Formula	Method	Remark	Barrier height ΦBn [eV]
Ag (110)/1L-PtSe2 junction	ML-r2SCAN+rVV10 with HSE06 band edges	this method failed a lab check	0.70
monolayer GaTe on TaN(100)	ML-r2SCAN+rVV10 with HSE06 band edges	this method failed a lab check	0.47
TaC (100)/1L-PbI2 junction	ML-r2SCAN+rVV10 with HSE06 band edges	this method failed a lab check	-0.49
Cd (10-10)/1L-HfSe2 junction	ML-r2SCAN+rVV10 with HSE06 band edges	this method failed a lab check	0.20
monolayer PtTe2 on IrO2(110)	ML-r2SCAN+rVV10 with HSE06 band edges	this method failed a lab check	0.81
Ir (110)/1L-BiOCl junction	ML-r2SCAN+rVV10 with HSE06 band edges	this method failed a lab check	-0.23
Sc (10-10)/1L-WS2 junction	ML-r2SCAN+rVV10 with HSE06 band edges	this method failed a lab check	0.75
Au (100)/1L-arsenene junction	ML-r2SCAN+rVV10 with HSE06 band edges	this method failed a lab check	0.73
TaSe2/1L-ZrSe2 junction	ML-r2SCAN+rVV10 with HSE06 band edges	this method failed a lab check	0.64
Ni (111)/1L-GaTe junction	ML-r2SCAN+rVV10 with HSE06 band edges	this method failed a lab check	0.70
monolayer PtSe2 on Td-WTe2	ML-r2SCAN+rVV10 with HSE06 band edges	this method failed a lab check	0.74
Sn (100)/1L-BiOBr junction	ML-r2SCAN+rVV10 with HSE06 band edges	this method failed a lab check	-0.33